Approximate values: calculated results with some random noise added.

Note that the approximate r2SCAN minimum segregation energy for vanadium in Ir at 850 K is -0.17 eV.
Using approximate r2SCAN+rVV10, we find that the ideal work of separation for CuAu(101) on C-ended WC(0001) (tungsten carbide structure) is about 3.68 J m-2.
[approximate HSE06] The change in band offsets (germanium relative to silicon) for C in place of Ge or Si at the interface of Ge on Si(001) (1.69×10¹⁴ per cm²) is about -0.02 eV.
For the E_b (positive means attraction) for (P_Si-V_Zr)[-1] formed from P_Si[+1] + V_Zr[-2] for P_Si-V_Zr in ZrSiO₄ (zirconium silicate) (#141) (remark: P_Si–v_Zr can rearrange into a lower defect), the approximate PBE0 value is about 1.1 eV.
For a Bi₂O₂Te(101)/ZrSiO₄(100) junction, the approximate r2SCAN+rVV10 ideal work of separation is about 0.57 J m-2.
Using approximate r2SCAN, we find that the shift of the VBO and CBO (In₀.₅Al₀.₅As − In₀.₅Ga₀.₅As) for P substituting for As at the In₀.₅Al₀.₅As/In₀.₅Ga₀.₅As(001) heterointerface (1.44×10¹⁴ per cm²) is 0.01 eV.
The n-type Schottky barrier that approximate r2SCAN+rVV10 with HSE06 band edges assigns to a NiTe₂(0001)/MoSe₂(0001) Schottky contact (remark: this method failed a lab check: a barrier's change between two metals on one substrate) is 0.7 eV.
With approximate r2SCAN, the E_b (positive means attraction) for (V_O-Hᵢ)[-3] formed from V_O[-2] + Hᵢ[-1] for a vacancy of O next to interstitial H in HfZrO4 (Pc, an ordered alloy) is about -0.03 eV.
